Estimated by a model fitted to DFT

ML-HSE06 gives a substitutional potassium dopant adjacent to a substitutional nitrogen dopant (K_C–N_C) in diamond (C) (remark: shallow levels aren't counted) a transition level above valence band (+2/+1) of 0.22 eV. ML-predicted HSE06 gives beryllium incorporated on the hafnium sublattice adjacent to a zirconium vacancy defect (Be_Hf–v_Zr) in ordered Hf0.5Zr0.5O2 in No. 7 (alloy in an ordered configuration) (remark: shallow levels aren't counted) a transition level above valence band (-2/-3) of 2 eV. ML-predicted HSE06 gives scandium incorporated on the silicon sublattice adjacent to titanium incorporated on the carbon sublattice (Sc_Si–Ti_C) in 4H-SiC (remark: shallow levels aren't counted) a transition level above valence band (+1/0) of 1.07 eV. estimated HSE06 predicts that strontium incorporated on the tin sublattice adjacent to a tin vacancy defect (Sr_Sn–v_Sn) in rutile SnO2 in No. 136 (remark: shallow levels aren't counted) has a transition level above valence band (0/-1) of 1.59 eV. estimated HSE06 predicts that calcium incorporated on the aluminum sublattice adjacent to a carbon interstitial (Ca_Al–C_i) in α-Al2O3 (remark: shallow levels aren't counted) has a transition level above valence band (-2/-3) of 5.96 eV. ML-predicted HSE06 predicts that tantalum incorporated on the aluminum sublattice adjacent to titanium incorporated on the aluminum sublattice (Ta_Al–Ti_Al) in wurtzite AlN (remark: shallow levels aren't counted) has a transition level above valence band (+3/+2) of 2.28 eV. estimated HSE06 predicts that arsenic incorporated on the titanium sublattice adjacent to a fluorine interstitial (As_Ti–F_i) in anatase TiO2 in No. 141 (remark: shallow levels aren't counted) has a transition level above valence band (0/-2) of 3.34 eV. ML-HSE06 gives cadmium incorporated on the zirconium sublattice adjacent to a cobalt interstitial (Cd_Zr–Co_i) in baddeleyite (ZrO2) (remark: shallow levels aren't counted) a transition level above valence band (0/-1) of 3.23 eV. surrogate HSE06 gives a gallium antisite on the arsenic site adjacent to lutetium incorporated on the gallium sublattice (Ga_As–Lu_Ga) in zinc-blende GaAs (remark: shallow levels aren't counted) a transition level above valence band (+1/0) of 0.22 eV. ML-predicted HSE06 predicts that iodine incorporated on the nitrogen sublattice adjacent to phosphorus incorporated on the silicon sublattice (I_N–P_Si) in sinoite (Si2N2O) (remark: shallow levels aren't counted) has a transition level above valence band (+3/+1) of 2.12 eV. estimated HSE06 predicts that silver incorporated on the silicon sublattice adjacent to lithium incorporated on the silicon sublattice (Ag_Si–Li_Si) in beta-Si3N4 (remark: shallow levels aren't counted) has a transition level above valence band (-2/-3) of 2.79 eV. estimated HSE06 gives Ba on Zn's site next to interstitial Mn in InGaZnO4 in P2/m (an ordered alloy) (remark: shallow levels aren't counted) a transition level above valence band (+1/0) of 2.74 eV.